| crystal | method | remark | unrelaxed work of separation [J/m²] |
|---|---|---|---|
| amorphous ZrO2 with a Co3Hf metal gate, with 4.5 interfacial O atoms per nm² | ML-DFT-r2SCAN | a learned potential made the glass | 3.75 |
| amorphous Al2O3 with a SbPt metal gate | ML-DFT-r2SCAN | a learned potential made the glass | 0.19 |
| amorphous Al2O3 with a crystalline W3Ag metal gate | ML-DFT-r2SCAN | a learned potential made the glass | 2.17 |
| amorphous Al2O3 with a largely disordered Gd metal gate, with 4.5 interfacial O atoms per nm² | ML-DFT-r2SCAN | a learned potential made the glass | 3.80 |
| amorphous HfSiO4 with a Fe3Re metal gate | ML-DFT-r2SCAN | a learned potential made the glass | 1.49 |
| amorphous ZrO2 with a crystalline TaRe metal gate | ML-DFT-r2SCAN | a learned potential made the glass | 3.65 |
| amorphous ZrO2 with an Os3Lu metal gate | ML-DFT-r2SCAN | a learned potential made the glass | 3.56 |
| Ru3Ir on amorphous HfSiO4 | ML-DFT-r2SCAN | a learned potential made the glass | 1.10 |
| amorphous Al2O3 with a crystalline WZrC2 metal gate, with 2 interfacial O atoms per nm² | ML-DFT-r2SCAN | a learned potential made the glass | 2.77 |
| amorphous HfO2 with a crystalline RuC metal gate | ML-DFT-r2SCAN | a learned potential made the glass | 1.81 |
| amorphous ZrO2 with a Si3Y metal gate | ML-DFT-r2SCAN | a learned potential made the glass | 2.06 |
| largely disordered TaPt on amorphous HfO2 | ML-DFT-r2SCAN | a learned potential made the glass | 3.66 |
| crystalline MoScC2 on amorphous HfO2 | ML-DFT-r2SCAN | a learned potential made the glass | 2.14 |
| amorphous ZrO2 with a Ta3Ti metal gate | ML-DFT-r2SCAN | a learned potential made the glass | 4.03 |
| amorphous HfSiO4 with an IrSr metal gate | ML-DFT-r2SCAN | a learned potential made the glass | 1.98 |
| amorphous ZrO2 with a crystalline Pt3WC4 metal gate | ML-DFT-r2SCAN | a learned potential made the glass | 1.80 |
| amorphous ZrO2 with a crystalline Hf3NbN4 metal gate | ML-DFT-r2SCAN | a learned potential made the glass | 2.94 |
| amorphous HfO2 with a BeNb metal gate, with 4.5 interfacial O atoms per nm² | ML-DFT-r2SCAN | a learned potential made the glass | 3.33 |
| amorphous ZrO2 with a Zn3Zr metal gate | ML-DFT-r2SCAN | a learned potential made the glass | 1.86 |
| amorphous Al2O3 with a crystalline Nb3AlN4 metal gate, with 4.5 interfacial O atoms per nm² | ML-DFT-r2SCAN | a learned potential made the glass | 4.29 |
| amorphous Al2O3 with a largely disordered Tl3Ta metal gate | ML-DFT-r2SCAN | a learned potential made the glass | 0.71 |
| amorphous HfO2 with a LaZn metal gate, with 4.5 interfacial O atoms per nm² | ML-DFT-r2SCAN | a learned potential made the glass | 3.39 |
| amorphous HfSiO4 with a largely disordered Al3Tc metal gate | ML-DFT-r2SCAN | a learned potential made the glass | 1.48 |
| largely disordered AlY on amorphous ZrO2 | ML-DFT-r2SCAN | a learned potential made the glass | 3.86 |
| amorphous Al2O3 with a crystalline Ti3YN4 metal gate, with 4.5 interfacial O atoms per nm² | ML-DFT-r2SCAN | a learned potential made the glass | 4.06 |
| amorphous Al2O3 with a largely disordered RuZr metal gate, with 4.5 interfacial O atoms per nm² | ML-DFT-r2SCAN | a learned potential made the glass | 3.35 |
| amorphous ZrO2 with a crystalline W3ZrN4 metal gate | ML-DFT-r2SCAN | a learned potential made the glass | 1.60 |
| amorphous ZrO2 with an IrNb metal gate | ML-DFT-r2SCAN | a learned potential made the glass | 3.49 |
| amorphous Al2O3 with a crystalline Sc metal gate, with 2 interfacial O atoms per nm² | ML-DFT-r2SCAN | a learned potential made the glass | 4.30 |
| RuZn on amorphous HfO2 | ML-DFT-r2SCAN | a learned potential made the glass | 1.18 |
| amorphous ZrO2 with a BeTi metal gate, with 2 interfacial O atoms per nm² | ML-DFT-r2SCAN | a learned potential made the glass | 4.33 |
| amorphous HfO2 with a Zn3Al metal gate, with 4.5 interfacial O atoms per nm² | ML-DFT-r2SCAN | a learned potential made the glass | 3.45 |